Approximate values: calculated results with some random noise added.

The approximate r2SCAN number for the change in the band offsets of In0.5Al0.5As relative to In0.5Ga0.5As of an interfacial B impurity occupying the Al, Ga or In site in the In0.5Al0.5As-on-In0.5Ga0.5As(001) heterostructure (1.44×10¹⁴ per cm²) is about 0.01 eV.
The pairing energy (energy cost of separating the pair) for Cl_O^{+1} + V_O^{0} -> (Cl_O-V_O)^{+1} for Cl on O's site next to a vacancy of O in α-Al2O3 (R-3c), according to approximate PBE0, is about 0.36 eV.
For the segregation energy relative to the bulk of the In_Si defect coordinated to 1 Hf and 4 Si at site 1 in plane 1 of Si/a-Hf0.50Si0.50 junction sample 4, approximate r²SCAN (VASP, relaxed, spin orbit: False) yields -1.6 eV.
The approximate HSE06 (VASP, unrelaxed) result for the segregation energy relative to the bulk of substitutional Sb on Si site 1 of plane 2, with 4 Si nearest neighbors, in sample 2 of an amorphous Co0.50Si0.50 contact to Si is about -0.8 eV.
The table lists the approximate r2SCAN barrier to migration along, but not necessarily only along, [1 1 1] for C migration by the vacancy mechanism in In2O3 (Ia-3, bixbyite, on O's site, paired with a vacancy of O, charge 0) (remark: r2SCAN's barrier changed by -0.36 eV from the smaller supercell to the larger, so it may not be converged in the cell's size) as about 1.61 eV.
The E_seg per defect that approximate r2SCAN assigns to a Σ3 (112) twin boundary in copper with phosphorus replacing the host atom at the spacious site is about -0.32 eV.
The approximate r²SCAN+rVV10 with HSE06 band edges data give the valence-band offset (HfS2 minus BaSiO3) for a HfS2(0001)/BaSiO3(001) junction as about -0.33 eV.
Estimated impurity segregation energy (interface minus bulk GaN) for Sb in place of N at the interface of Al0.25Ga0.75N on GaN(0001) (2.85×10¹⁴ per cm²) (approximate r2SCAN): -0.08 eV.
What does approximate HSE06 with spin–orbit coupling give for the conduction-band offset (GaAs0.5Sb0.5 minus In0.0625Ga0.9375As0.625Sb0.375) of the In0.0625Ga0.9375As0.625Sb0.375/GaAs1−xSbx (x = 0.5) heterojunction, pseudomorphic on InAs0.375P0.625(001)? 0.21 eV.
For the pairing energy (energy cost of separating the pair) for Fermi level at the conduction band minimum for the complex formed by carbon on the oxygen site and aluminum on the zirconium site (C_O–Al_Zr) in monoclinic ZrHfO4 (#7, an ordered alloy), the approximate HSE06 value is -0.5 eV.
At the approximate HSE06 level, the valence-band offset (Ge minus Si) for the Ge/Si(110) heterojunction is 0.81 eV.
Note on a Ba3As2O8(0001)/YOF(0001) junction: work per unit area to separate the interface into two free surfaces with approximate r²SCAN+rVV10 is 0.23 J m-2.
For Sr on La's site next to a vacancy of La in rhombohedral LaAlO3 (R-3c), approximate HSE06 gives the charge-state transition level (-4/-3) referenced to the VBM as about 0.3 eV.
Approximate r2SCAN | interstitial chlorine diffusion in tetragonal SnO (charge state +1) | upper limit on E_mig for 3D diffusion | about 2.21 eV
In the approximate HSE06 description of the complex formed by an interstitial sodium atom and zirconium on the silicon site (Na_i–Zr_Si) in alpha-quartz SiO2 (#154), the metastable charge-state transition level (0/+1) under the CBM is about 0.8 eV.
